Machine-learning estimates, not calculations

Calculations on Te on Si's site next to interstitial Na in 4H-SiC (P63mc) with surrogate HSE06 (remark: shallow levels aren't counted) yield a ε(+3/+2) measured down from the conduction band edge of 1.51 eV.
Calculations on interstitial Be next to interstitial F in HfO2 (Pca21) with estimated HSE06 yield a binding energy for Be_i(+2) + F_i(0) → Be_i–F_i(+2) of 0.22 eV.